A fitted model's guesses for known or invented materials (not calculations).

largely disordered Lu₃W electrode on Al₂O₃, with 2 O/nm² at the interface by ML-r2SCAN (remark: a learned potential made the glass) → unrelaxed work of separation 4.39 J/m²
Rb₂LiNp₃O₁₂ (#166) by ML-r2SCAN → shear modulus 22.4 GPa